Formula & Space group & Theory & Intensity reflection coefficient at 633 nm [%] \\
\hline
Rh4Ga2Mg & R-3m & ML-r²SCAN & 56.7 \\
LaNi$_2$In$_{10}$ & Cmcm, orthorhombic & ML-r²SCAN & 70.4 \\
CaAu$_4$Al$_2$ & I4/mmm, tetragonal & ML-r²SCAN & 67.8 \\
La$_4$HgTe$_3$ & Cmmm, orthorhombic & ML-r2SCAN+rVV10 & 32.3 \\
Ca$_2$Mg$_3$As$_4$ & Ibam, orthorhombic & ML-r²SCAN & 28.0 \\
Er4Li5Ir & C2/m & ML-r²SCAN & 59.3 \\
KAgAl$_2$ & Cmcm, orthorhombic & ML-r²SCAN & 47.2 \\
Mg$_5$AlCo$_2$SiRh$_2$ & Pmm2, orthorhombic & ML-r²SCAN & 56.5 \\
Y$_2$Hf$_2$N$_3$ & P$\bar{4}$m2, tetragonal & ML-r²SCAN & 48.4 \\
Sc3Ga2 & P4/mbm & ML-r²SCAN & 56.1 \\
Y$_5$Ni$_4$Pd & P31m, trigonal & ML-r²SCAN & 56.6 \\
Y$_4$RuS$_2$ & Cmcm, orthorhombic & ML-r2SCAN+rVV10 & 41.1 \\
Ir2SnSb & Pmc21 & ML-r²SCAN & 51.3 \\
Ca$_4$Au$_3$Zn & Pmm2, orthorhombic & ML-r²SCAN & 66.5 \\
Mn4HSb & C2/c & ML-r²SCAN & 51.3 \\
Y$_2$Cu$_2$As & Cmmm, orthorhombic & ML-r²SCAN & 43.2 \\